* Sb(0001)/B-ended ZrB2(0001) interface: ML-r²SCAN+rVV10 (remark: this method failed a lab check) work of separation 1.60 J/m²
* Ag(111) on B-ended Mo2B(001) (CuAl2 structure): ML-r²SCAN+rVV10 (remark: this method failed a lab check) work of separation 2.44 J/m²
* Al(111) on HfN(110) (rock salt structure): ML-r²SCAN+rVV10 (remark: this method failed a lab check) work of separation 2.90 J/m²
* Al3Sc(111) on Ti-ended TiB2(0001) (aluminium diboride structure): ML-r²SCAN+rVV10 (remark: this method failed a lab check) work of separation 3.89 J/m²
* Rh(001)/VSi2(11−21) interface: ML-r²SCAN+rVV10 (remark: this method failed a lab check) work of separation 5.18 J/m²
* Ir(111)/MgGa2O4(001) interface: ML-r²SCAN+rVV10 (remark: this method failed a lab check) work of separation 1.03 J/m²
* Ba(110)/Li3PO4(010) interface: ML-r²SCAN+rVV10 (remark: this method failed a lab check) work of separation 0.43 J/m²
* Hf(0001) on SrF2(111) (fluorite structure): ML-r²SCAN+rVV10 (remark: this method failed a lab check) work of separation 0.72 J/m²
* Sn(100) on AlN(11−20) (wurtzite structure): ML-r²SCAN+rVV10 (remark: this method failed a lab check) work of separation 1.01 J/m²
* Fe(110)/TaSi2(0001) interface: ML-r²SCAN+rVV10 (remark: this method failed a lab check) work of separation 4.77 J/m²
* Na(110) on YOF(0001) (rhombohedral oxyfluoride structure): ML-r²SCAN+rVV10 (remark: this method failed a lab check) work of separation 0.27 J/m²
* Ir(111)/BaF2(111) interface: ML-r²SCAN+rVV10 (remark: this method failed a lab check) work of separation 0.58 J/m²
* Re(0001)/quartz-structured SiO2(0001) interface: ML-r²SCAN+rVV10 (remark: this method failed a lab check) work of separation 0.33 J/m²
* Sb(0001)/YF3(010) interface: ML-r²SCAN+rVV10 (remark: this method failed a lab check) work of separation 0.21 J/m²
* Au(111)/Mo5Si3(101) interface: ML-r²SCAN+rVV10 (remark: this method failed a lab check) work of separation 2.91 J/m²
* Ag(001)/ReO3(110) interface: ML-r²SCAN+rVV10 (remark: this method failed a lab check) work of separation 0.77 J/m²
* Sr(001)/Mg-ended KMgF3(001) interface: ML-r²SCAN+rVV10 (remark: this method failed a lab check) work of separation 0.50 J/m²
* CuPd(110)/Sr-ended SrSnO3(010) interface: ML-r²SCAN+rVV10 (remark: this method failed a lab check) work of separation 0.99 J/m²
* Ta(110)/Sc2O3(110) interface: ML-r²SCAN+rVV10 (remark: this method failed a lab check) work of separation 1.84 J/m²
* TiAl(101) on PbF2(111) (fluorite structure): ML-r²SCAN+rVV10 (remark: this method failed a lab check) work of separation 1.32 J/m²
* RuAl(110)/Ta2C(01−11) interface: ML-r²SCAN+rVV10 (remark: this method failed a lab check) work of separation 4.21 J/m²
* Re(0001)/Hf-ended HfB2(0001) interface: ML-r²SCAN+rVV10 (remark: this method failed a lab check) work of separation 5.28 J/m²
* Tl(0001)/LaInO3(100) interface: ML-r²SCAN+rVV10 (remark: this method failed a lab check) work of separation 0.72 J/m²
* Cu3Au(111)/ZrC(001) interface: ML-r²SCAN+rVV10 (remark: this method failed a lab check) work of separation 2.30 J/m²
* Rh(111)/Ta-ended Ta2N(10−11) interface: ML-r²SCAN+rVV10 (remark: this method failed a lab check) work of separation 5.71 J/m²
* Na(110)/polar orthorhombic hafnia-structured ZrO2(110) interface: ML-r²SCAN+rVV10 (remark: this method failed a lab check) work of separation 0.97 J/m²
* Na(110)/LaScO3(100) interface: ML-r²SCAN+rVV10 (remark: this method failed a lab check) work of separation 0.64 J/m²
* Tl(0001)/Y2Si2O7(110) interface: ML-r²SCAN+rVV10 (remark: this method failed a lab check) work of separation 0.48 J/m²
* AgMg(110)/Nb2C(0001) interface: ML-r²SCAN+rVV10 (remark: this method failed a lab check) work of separation 3.10 J/m²
* Pd(111)/Ta2C(0001) interface: ML-r²SCAN+rVV10 (remark: this method failed a lab check) work of separation 5.62 J/m²
* Ce(001)/LaGaO3(010) interface: ML-r²SCAN+rVV10 (remark: this method failed a lab check) work of separation 3.40 J/m²
* Ir(111)/LiTaO3(11−20) interface: ML-r²SCAN+rVV10 (remark: this method failed a lab check) work of separation 1.57 J/m²